Surrogate-model predictions for possibly hypothetical materials (not calculations).

Within ML-PBEsol, Nd3PaC4 [C2/m] is found to have a bulk modulus of 107 GPa.

MoIn2LiF6 [Fm-3m, No. 225] was studied in ML-r²SCAN+U, where its bulk modulus equals 49.1 GPa.

Na2Ca2LaCuO6 [P4mm] was studied in ML-r²SCAN+U, where its bulk modulus equals 94 GPa.

Li2NaN12 [P6/mmm, No. 191] was studied in ML-r²SCAN, where its bulk modulus equals 31.2 GPa.

Within ML-r²SCAN, Fe7Cd7Al11Ti8 [F-43m, No. 216] is found to have a bulk modulus of 102 GPa.

Within ML-r²SCAN, TiCa2S4 [P2_1/m, No. 11] is found to have a bulk modulus of 40.6 GPa.

GeRh4Br2 [P-3m1, No. 164] was studied in ML-r²SCAN+D4, where its bulk modulus equals 53 GPa.

Within ML-r²SCAN+rVV10, Sn2O5 [P4/nnc, No. 126] is found to have a bulk modulus of 182 GPa.